Machine-learning estimates, not calculations

With ML-predicted HSE06, we obtain for interstitial Na beside Si replacing an As atom in zinc-blende BAs a binding energy, neutral complex from neutral partners of 2.44 eV.
With ML-estimated HSE06, we obtain for Cr on interstitial sites carrying total charge +2 in SiC (F-43m) (3C) a migration barrier of 3.39 eV.